- AsSiTe$_{3}$ (space group P-31m): ML-r²SCAN+rVV10 and r²SCAN intensity of the strongest IR band 1263 km/mol